Surrogate-model predictions

ML-estimated r2SCAN+rVV10 gives the Ir3Si4(100)/SrHCl(001) interface (remark: this method failed a lab check: work of separation) an ideal work of separation of 0.32 J/m^2.

ML-estimated r2SCAN+rVV10 predicts that C2/c BiO2(100) on R-3 CaPtF6(01-12) has an ideal work of separation of 0.3 J/m^2.

ML-estimated r2SCAN+rVV10 gives the Cs(100)/Pa(110) interface an ideal work of separation of 0.68 J/m^2.

ML-estimated r2SCAN+rVV10 gives the interface between Zn(0001) and LaGaO3(010) (remark: this method failed a lab check: a work of adhesion's change between two substrates) an ideal work of separation of 1.49 J/m^2.